These calculated values have been blurred a little, so none is exact

Within approximate HSE06, the Al monovacancy adjacent to the H_i defect in θ-Al2O3 (remark: v_Al(-3) may not be converged) is found to have a stabilization energy of the pair in v_Al(-3) + H_i(+1) → v_Al–H_i(-2) of 2.86 eV.
Within approximate HSE06, C at an interstitial site in the first coordination shell of a single Ti atom replacing Si in 4H-SiC is found to have a stabilization energy of the pair in Ti_Si(0) + C_i(-2) → Ti_Si–C_i(-2) of 1.94 eV.
Within approximate HSE06, an As atom occupying a Si site next to Zr in place of one Si atom in α-quartz SiO2 (remark: the host may rearrange around As_Si–Zr_Si(-1)) is found to have a thermodynamic charge transition level (+1/-1) from the valence band of 3.99 eV.
Mg on the Hf site next to N on the O site in polar orthorhombic HfO2 was studied in approximate HSE06 (remark: the host may rearrange around Mg_Hf(0)), where its energy lowering upon pairing, Mg_Hf(0) + N_O(+3) → Mg_Hf–N_O(+3) equals 3.24 eV.
Within approximate HSE06, the nearest-neighbour pair of Ta on the Zr sublattice and the La_Zr substitutional defect in m-ZrO2 is found to have a location of ε(0/-1) above the valence band edge of 5 eV.
Within approximate HSE06, In(Cd) diffusing via V(Cd), q = -1 in CdTe (zinc-blende) is found to have a kinetic barrier to long-range diffusion (in all three dimensions) of 2.12 eV.
A nearest-neighbor pair of B at a Ga site and As replacing a Ga atom in zinc-blende GaAs was studied in approximate HSE06, where its energy gain upon As_Ga(0) + B_Ga(0) → As_Ga–B_Ga(0) equals 0.23 eV.
Zr migration by the interstitial mechanism in BN (space group F-43m) (zinc-blende, charge +4) was studied in approximate r2SCAN (remark: In r2SCAN a form with the displaced host atom further from the guest, or the host further rearranged, lies up to 0.6 eV below the lowest compact form), where its migration enthalpy (in all three dimensions) equals 3.53 eV.